According to ML-PBE0, HfPbS4 in No. 88 (remark: without LO-TO splitting) has a top optical phonon of 373 cm-1.

According to ML-r²SCAN+rVV10, Cs3GeSe3 in No. 12 (remark: without LO-TO splitting) has a top optical phonon of 284 cm-1.

At the ML-r2SCAN level, W8GaSn in No. 129 (remark: without LO-TO splitting) shows a top optical phonon of 260 cm-1.

At the ML-r2SCAN level, CuAlSeS in No. 24 (remark: without LO-TO splitting) shows a top optical phonon of 423 cm-1.

At the ML-r2SCAN level, sodium fluoride in No. 194 (remark: without LO-TO splitting) shows a top optical phonon of 342 cm-1.

At the ML-r2SCAN level, Cs2LiAu3(CN)6 in No. 194 (remark: without LO-TO splitting) shows a top optical phonon of 2324 cm-1.

At the ML-r²SCAN+U level, Cs2KMnF6 in No. 166 (remark: without LO-TO splitting) shows a top optical phonon of 545 cm-1.

At the ML-r²SCAN+rVV10 level, Sr2OBr2 in No. 19 (remark: without LO-TO splitting) shows a top optical phonon of 462 cm-1.

At the ML-r2SCAN level, ZnSb2O4 in P42/mbc (remark: without LO-TO splitting) shows a top optical phonon of 740 cm-1.

At the ML-r2SCAN level, Li4Cu6Ni3Ge5 in No. 221 (remark: without LO-TO splitting) shows a top optical phonon of 356 cm-1.

According to ML-r²SCAN+U, SrCa2MnGa2O8 in No. 162 (remark: without LO-TO splitting) has a top optical phonon of 791 cm-1.

According to ML-r2SCAN, Ni2FeO4 in No. 65 (remark: without LO-TO splitting) has a top optical phonon of 606 cm-1.

According to ML-r2SCAN, Bi2TiTeO8 in No. 128 (remark: without LO-TO splitting) has a top optical phonon of 772 cm-1.

At the ML-r2SCAN level, Ra2ZnHfS5 in No. 36 (remark: without LO-TO splitting) shows a top optical phonon of 358 cm-1.

At the ML-r2SCAN level, lithium ditungstate in No. 5 (remark: without LO-TO splitting) shows a top optical phonon of 951 cm-1.

According to ML-r2SCAN, BaSrCo5Ni5 in No. 25 (remark: without LO-TO splitting) has a top optical phonon of 322 cm-1.